These calculated values have been blurred a little, so none is exact.

For Sb in place of Ge or Si at the interface of Ge on Si0.25Ge0.75(001) (1.59×10¹⁴ per cm²) (remark: the alloy is an ordered stand-in), the substitutional impurity energy in the bulk of the germanium, referenced to the principal interfacial site at the approximate r2SCAN meta-GGA level of theory is about 0.0 eV.
The approximate r2SCAN meta-GGA prediction for the substitutional impurity energy in the second atomic plane of silicon, referenced to the principal interface site of tellurium occupying Ge or Si lattice sites at the interface of germanium on (001)-oriented silicon (sheet concentration of 1.69×10¹⁴ atoms/cm²) is about 0.00 eV.
Approximate HSE06 hybrid DFT predicts the relative energy when substituting for Ge in the first Ge atomic layer (main interface site = 0) for C_Ge at the GaAs/Ge(110) heterointerface (sheet concentration of 1.46×10¹⁴ atoms/cm²) to be 0.02 eV.
For Pb_Ge or Pb_Si at the Ge/Si<sub>0.25</sub>Ge<sub>0.75</sub>(001) heterointerface (sheet concentration of 1.59×10¹⁴ atoms/cm²) (remark: the alloy is an ordered stand-in), we find the approximate r2SCAN meta-GGA E(Ge site, Si<sub>0.25</sub>Ge<sub>0.75</sub> atomic layer 3) − E(main interface site) to be 0.0 eV.
Going by approximate r2SCAN meta-GGA, the relative energy when substituting for Si in the first Si atomic layer (main interface site = 0) for thallium occupying Ge or Si lattice sites at the interface of germanium on (110)-oriented silicon (sheet concentration of 1.59×10¹⁴ atoms/cm²) should be 0.18 eV.
Turning to B_Al, B_Ga or B_In at the In<sub>0.5</sub>Al<sub>0.5</sub>P/In<sub>0.5</sub>Ga<sub>0.5</sub>P(001) interface (sheet concentration of 1.55×10¹⁴ atoms/cm²), the approximate r2SCAN meta-GGA energy on the Ga site in the eighth atomic layer of In<sub>0.5</sub>Ga<sub>0.5</sub>P relative to the main interface site amounts to about 0.00 eV.
As for P in place of N at the interface of In0.25Ga0.75N on GaN(0001) (2.85×10¹⁴ per cm²), the E(N site, 6th atomic layer of GaN) − E(main interface site) with approximate r2SCAN meta-GGA comes out at 0.36 eV.
The approximate r2SCAN meta-GGA functional places the site energy when replacing indium in the interior of InP, with the main interface site taken as zero for Mn in place of Al or In at the interface of In0.5Al0.5As on InP(001) (1.43×10¹⁴ per cm²) at 0.0 eV.
For Zn in place of Ge at the interface of GaAs on Ge(110) (1.46×10¹⁴ per cm²), the substitutional impurity energy in the second atomic plane of germanium, referenced to the principal interface site at the approximate r2SCAN meta-GGA level of theory is 0.2 eV.
The table lists the approximate HSE06 hybrid DFT ΔE (substituting for Si in Si atomic layer 3, relative to the main interface site) for carbon occupying Ge or Si lattice sites at the interface of germanium on (001)-oriented silicon (sheet concentration of 1.69×10¹⁴ atoms/cm²) as 0.08 eV.
Going by approximate r2SCAN meta-GGA, the site energy when replacing silicon in the interior of Si<sub>0.25</sub>Ge<sub>0.75</sub>, with the main interface site taken as zero for B_Ge or B_Si at the Ge/Si<sub>0.25</sub>Ge<sub>0.75</sub>(001) heterointerface (sheet concentration of 1.59×10¹⁴ atoms/cm²) (remark: the alloy is an ordered stand-in) should be about 0.04 eV.
For Si in place of Al or Ga at the interface of AlN on GaN(0001) (2.85×10¹⁴ per cm²), the site energy when replacing aluminum in the interior of AlN, with the main interface site taken as zero at the approximate r2SCAN meta-GGA level of theory is 0.5 eV.
